| Formula | Functional | Remark | Static dielectric constant |
|---|---|---|---|
| amorphous Ge20As9Te23Se48 (at.%) | ML-DFT (r2SCAN) | a learned potential made the glass | 11.9 |
| amorphous Al0.57Ba0.21Si0.19Sr0.03O0.662N0.542 | ML-DFT (r2SCAN) | a learned potential made the glass | 10.9 |
| amorphous (Al2O3)0.55(SiO2)0.31(BaO)0.093(SrO)0.047 | ML-DFT (r2SCAN) | a learned potential made the glass | 7.9 |
| amorphous (In2O3)0.313(Na2O)0.214(ZnO)0.321(SnO2)0.153 | ML-DFT (r2SCAN) | a learned potential made the glass | 13.2 |
| amorphous (Ga2O3)0.322(In2O3)0.331(SnO2)0.347 | ML-DFT (r2SCAN) | a learned potential made the glass | 14.3 |
| amorphous Al80Ni12P8 oxide | ML-DFT (r2SCAN) | a learned potential made the glass | 8.3 |
| amorphous (In2O3)0.325(GeO2)0.358(SnO2)0.318 | ML-DFT (r2SCAN) | a learned potential made the glass | 13.8 |
| non-crystalline Ti0.36Zr0.34Nb0.3O2.15 | ML-DFT (r2SCAN) | a learned potential made the glass | 25.7 |
| amorphous (ZnO)0.651(In2O3)0.143(GeO2)0.206 | ML-DFT (r2SCAN) | a learned potential made the glass | 12.9 |
| amorphous Si39Zr34Mn27 oxide | ML-DFT (r2SCAN) | a learned potential made the glass | 10.3 |
| amorphous Al54Si42Zr4 oxide | ML-DFT (r2SCAN) | a learned potential made the glass | 6.49 |
| amorphous Nb0.82Ta0.18ON | ML-DFT (r2SCAN) | a learned potential made the glass | 30.8 |